Machine-learning estimates, not calculations

formula; space group; system; functional; result
beta-Ga2O3; -; silicon–hafnium complex (Si_O–Hf_Ga); estimated hybrid DFT (HSE06); E_b (energy released on pairing) for Hf_Ga^+ + Si_O^2+ -> (Hf_Ga–Si_O)^3+ -0.93 eV
m-HfO2; -; oxygen–lutetium complex (O_i–Lu_Hf); ML-predicted hybrid DFT (HSE06); E_b (energy released on pairing) for neutral pair from neutral constituents 1.04 eV
diamond cubic Si; -; hydrogen–chromium complex (H_i–Cr_i); estimated hybrid DFT (HSE06); E_b (energy released on pairing) for neutral pair from neutral constituents 2.1 eV
wurtzite GaN; P63mc; Be on Ga's site next to interstitial H; ML-hybrid DFT (HSE06); E_b (energy released on pairing) for neutral pair from neutral constituents 4.43 eV
rutile (TiO2); -; hydrogen–phosphorus complex (H_i–P_Ti); estimated hybrid DFT (HSE06); E_b (energy released on pairing) for P_Ti^+ + H_i^+ -> (P_Ti–H_i)^2+ 0.25 eV
zinc-blende GaAs; -; nitrogen–aluminum complex (N_As–Al_Ga); surrogate hybrid DFT (HSE06); E_b (energy released on pairing) for Al_Ga^0 + N_As^0 -> (Al_Ga–N_As)^0 0.27 eV
cubic Sc2O3; -; yttrium–tungsten complex (Y_Sc–W_Sc); ML-estimated hybrid DFT (HSE06); E_b (energy released on pairing) for neutral pair from neutral constituents 0.19 eV
beta-Si3N4; P6_3/m; hafnium–calcium complex (Hf_Si–Ca_Si); estimated hybrid DFT (HSE06); E_b (energy released on pairing) for Ca_Si^- + Hf_Si^0 -> (Ca_Si–Hf_Si)^- 0.33 eV